These calculated values have been blurred a little, so none is exact

| Compound | Symmetry | Case | Theory | Result |
|---|---|---|---|---|
| baddeleyite-type HfO2 | - | yttrium at a hafnium site paired with yttrium in place of one hafnium atom | approximate HSE06 | transition level below conduction band (-1/-2) 5.04 eV |
| baddeleyite (ZrO2) | - | nearest-neighbor pair of a H atom at an interstitial site and a vacant O site | approximate HSE06 | transition level below conduction band (-1/-2) 0.7 eV |
| wurtzite AlN | P63mc | Ca on the Al sublattice and the Sc-on-Al substitution side by side | approximate HSE06 | transition level below conduction band (0/-1) 4.51 eV |
| wurtzite GaN | - | one As atom in place of a host N atom with a single N vacancy as its nearest neighbour | approximate HSE06 | transition level below conduction band (+1/0) 0.27 eV |